The numbers that follow are not calculations or measurements: all are machine-learned estimates of what the specified method would give. Some random noise has been added.

The energy of segregation (dopant at the optimal interface site minus dopant in the semiconductor) for Ti at an interstitial site sitting between the Pt3Si film and the Ge (111) surface (remark: an idealized interface), according to estimated DFT (r2SCAN), is about -3.8 eV.
Result for the Nb_i defect at the boundary between SiGe (100) and a film of RhO2 (remark: an idealized interface), estimated DFT (r2SCAN) level, interface segregation energy (referenced to the dopant inside the semiconductor, negative if the best interface site attracts it): about -3.9 eV.
Entry for the Ag_i defect at an interface site in the EuSi2/Ge (110) stack (remark: an idealized interface): estimated DFT (r2SCAN) segregation energy (energy change on moving the dopant from inside the semiconductor to its most stable interface site) = -2.5 eV.
With the estimated DFT (r2SCAN) functional, the dopant segregation energy for a single Mg atom replacing Ge in the interfacial region of Lu3Si5/Ge (111) (remark: an idealized interface) works out to about -2.6 eV.
Result for In at a site normally held by Si where RhGe meets Si (100) (remark: an idealized interface), estimated DFT (r2SCAN) level, best-site segregation energy (interface minus semiconductor interior): -1.6 eV.
When Zn substituting for Si at the interface between BeAu and Si (100) (remark: an idealized interface) is treated with estimated DFT (r2SCAN), the bulk-to-interface transfer energy (dopant energy at the best interface site minus that in the semiconductor) is -1.55 eV.
What does estimated DFT (r2SCAN) give for the dopant segregation energy (best interface site relative to the semiconductor interior, negative if the interface is preferred) of an interface between WSi2 and Si (100) containing B substituting for Si (remark: an idealized interface)? about -0.26 eV.
Estimated DFT (r2SCAN) | an extra Hf atom between lattice sites at the buried interface of Nb3Ge (A15)-covered Ge (111) (remark: an idealized interface) | minimum segregation energy (interface minus semiconductor interior, at the most favourable site) | about -2.24 eV
Entry for Pt at an interstitial site at the interface of Si (100) with an overlayer of a-In0.8Nb0.2O1.7 (remark: an idealized interface; a learned potential made the glass): estimated DFT (r2SCAN) best-site segregation energy (interface minus semiconductor interior) = -1.4 eV.
As for Ta at an interstitial site sitting between the YB12 film and the Si (110) surface (remark: an idealized interface), the interfacial dopant segregation energy with estimated DFT (r2SCAN) comes out at about -2.05 eV.
Estimated DFT (r2SCAN) energy of segregation (dopant at the optimal interface site minus dopant in the semiconductor) for the O_i defect at the interface of Si (110) with an overlayer of Sr (remark: an idealized interface): about -2.90 eV.
